These calculated values have been blurred a little, so none is exact

approximate HSE06 predicts that interstitially diffusing As with charge +1 in BN [P63/mmc] (hexagonal, unpaired electrons: 2) has a diffusion barrier (within the (0 0 1) plane) of 0.08 eV. approximate r2SCAN gives the -1 state of diffusing H interstitials in ZnSe (zinc-blende) a migration enthalpy (in all three dimensions) of 1.31 eV.